# ML estimates for possibly hypothetical materials (not calculations)

Calculations on BaV2Zn3 intermetallic [Cmcm, No. 63] with ML-r²SCAN yield a root-mean-square Fermi velocity of 2.14 ×10⁵ m/s.